# Neural-network predictions (not simulated directly)

ML-r²SCAN+rVV10 with HSE06 band edges predicts that the single-layer WSi2N4/tantalum carbide (100) interface (remark: this method failed a lab check) has a φ_Bn of 0.39 eV.